Rough figures, taken from calculations and perturbed at random

Calculations on the C-N pair (C(Si)–N(Si)) in c-silicon with approximate HSE06 yield a binding energy Eb (C(Si)^× + N(Si)^× → (C(Si)-N(Si))^×, > 0 is attractive) of 0.62 eV.

With approximate r²SCAN, we obtain for Ir-vacancy-assisted migration of Ir-site Al in fcc iridium a 3D migration barrier of 2.66 eV.

With approximate HSE06, we obtain for N on S's site next to Se on S's site in 2H-MoS2 [P63/mmc] a binding energy Eb (N(S)^× + Se(S)^× → (N(S)-Se(S))^×, > 0 is attractive) of 0.53 eV.

With approximate HSE06, we obtain for In on Zn's site next to N on O's site in wurtzite ZnO [P63mc] a binding energy Eb (In(Zn)^• + N(O)^× → (In(Zn)-N(O))^•, > 0 is attractive) of -0.1 eV.

Calculations on vanadium migration by the vacancy mechanism in W [Im-3m] (bcc, on W's site, paired with a vacancy of W) with approximate r²SCAN yield a 3D migration barrier of 1.77 eV.

With approximate HSE06, we obtain for Al on Zr's site next to Si on Hf's site in HfZrO4 [Pc] (an ordered alloy) a binding energy Eb (Al(Zr)′ + Si(Hf)^× → (Al(Zr)-Si(Hf))′, > 0 is attractive) of 0.77 eV.

Calculations on the Ca-Mg pair (Ca(Al)–Mg(Al)) in alpha-aluminum oxide with approximate HSE06 (remark: the host may rearrange around Ca_Al–Mg_Al(+1)) yield a binding energy Eb (Ca(Al)^• + Mg(Al)^× → (Ca(Al)-Mg(Al))^•, > 0 is attractive) of 0.88 eV.

With approximate HSE06, we obtain for the Ga-Ta pair (Ga(Zr)–Ta(Zr)) in baddeleyite (zirconium dioxide) (remark: some electrons of Ga_Zr–Ta_Zr(-3) may be the host's own) a (3-/-) transition level below the conduction band of -0.61 eV.

Calculations on the W-vacancy pair (W(Hf)–V(O)) in monoclinic hafnia [P21/c] with approximate HSE06 yield a (+/2+) double donor level above the valence band of 3.42 eV.

Calculations on the N-N pair (N(B)–N(B)) in hexagonal boron nitride with approximate HSE06 yield a binding energy Eb (N(B)^× + N(B)^× → (N(B)-N(B))^×, > 0 is attractive) of 0.03 eV.

Calculations on Hf on Si's site next to a vacancy of N in beta-Si3N4 [P63/m] with approximate HSE06 yield a (0/+) donor level above the valence band of 2.19 eV.

Calculations on the N-vacancy pair (N(O)–V(O)) in zircon-type ZrSiO4 with approximate HSE06 (remark: N_O–v_O(+1) has rearranged away from the named sites) yield a (+/2+) double donor level below the conduction band of 5.28 eV.

With approximate HSE06, we obtain for the Sn-F pair (Sn(Ge)–F(i)) in α-germanium a binding energy Eb (neutral defects, > 0 is attractive) of -0.28 eV.

With approximate HSE06, we obtain for the Si-Si pair (Si(As)–Si(B)) in cubic boron arsenide [F-43m] a binding energy Eb (Si(As)′ + Si(B)^• → (Si(As)-Si(B))^×, > 0 is attractive) of 0.68 eV.

With approximate HSE06, we obtain for the F-Mg pair (F(O)–Mg(Zn)) in IGZO [P2/m] (ordered arrangement of the alloy atoms) a binding energy Eb (neutral defects, > 0 is attractive) of -0.05 eV.

With approximate HSE06, we obtain for the O-O pair (O(N)–O(N)) in disilicon dinitride oxide [Cmc21] (remark: the host may rearrange around O_N–O_N(0)) a (0/2+) transition level above the valence band of 2.89 eV.

Calculations on P on Si's site next to a vacancy of C in 4H-SiC [P63mc] with approximate HSE06 yield a (2+/3+) triple donor level above the valence band of 0.4 eV.

Calculations on As on C's site next to O on C's site in C [Fd-3m] with approximate HSE06 yield a (+/2+) double donor level above the valence band of 0.17 eV.

Calculations on interstitial Mn diffusion in zinc-blende gallium(III) phosphide (doubly positive, unpaired electrons: 5) with approximate r²SCAN yield a 3D migration barrier of 0.85 eV.

With approximate HSE06, we obtain for the Si-vacancy pair (Si(Ga)–V(Ga)) in zinc-blende gallium(III) arsenide [F-43m] a (2-/-) double acceptor level below the conduction band of 1.27 eV.

Calculations on interstitial H diffusion in hcp ruthenium metal with approximate r²SCAN yield a migration energy (Em) parallel to [0 0 1] of 0.68 eV.

With approximate HSE06, we obtain for interstitial In diffusion in rutile germania (triply positive) (remark: In r2SCAN a form with the displaced host atom further from the guest, or the host further rearranged, lies up to 0.5 eV below the lowest compact form) a migration energy (Em) parallel to [0 0 1] of 1.06 eV.

Calculations on the B-Hf pair (B(Al)–Hf(Al)) in wurtzite aluminum nitride [P63mc] with approximate HSE06 yield a (-/0) acceptor level above the valence band of 4.87 eV.

With approximate HSE06, we obtain for a vacancy of S next to a vacancy of S in 2H-WS2 [P63/mmc] a binding energy Eb (V(S)^× + V(S)^× → (V(S)-V(S))^×, > 0 is attractive) of 0.05 eV.

Calculations on the Si-H pair (Si(Sc)–H(i)) in bixbyite scandia with approximate HSE06 yield a binding energy Eb (Si(Sc)^• + H(i)′ → (Si(Sc)-H(i))^×, > 0 is attractive) of 0.33 eV.

Calculations on the Ge-H pair (Ge(Ga)–H(i)) in beta-gallium(III) oxide with approximate HSE06 yield a (0/2+) transition level above the valence band of 3.65 eV.

Calculations on the C-F pair (C(N)–F(N)) in hexagonal gallium(III) nitride with approximate HSE06 yield a binding energy Eb (C(N)′ + F(N)^× → (C(N)-F(N))′, > 0 is attractive) of 0.63 eV.

Calculations on interstitial Al diffusion in orthorhombic yttrium trifluoride (singly positive) with approximate HSE06 yield a migration energy (Em) parallel to [0 1 0] of 0.75 eV.

Calculations on the Sn-Sn pair (Sn(In)–Sn(In)) in CuAu-I ordered InGaAs2 [P-4m2] (ordered arrangement of the alloy atoms) with approximate HSE06 (remark: Sn_In–Sn_In(+2) can rearrange into a lower defect) yield a binding energy Eb (Sn(In)^• + Sn(In)^• → (Sn(In)-Sn(In))^••, > 0 is attractive) of -0.29 eV.

Calculations on the vacancy-H pair (V(O)–H(i)) in cubic yttria with approximate HSE06 (remark: the atom fills the vacancy) yield a (+/3+) transition level above the valence band of 1.78 eV.

With approximate HSE06, we obtain for interstitial B diffusion in rutile stannic oxide (triply positive) a migration energy (Em) parallel to [0 0 1] of 1.2 eV.

Calculations on the Se-H pair (Se(P)–H(i)) in zinc-blende indium(III) phosphide [F-43m] with approximate HSE06 yield a binding energy Eb (Se(P)^• + H(i)′ → (Se(P)-H(i))^×, > 0 is attractive) of 0.85 eV.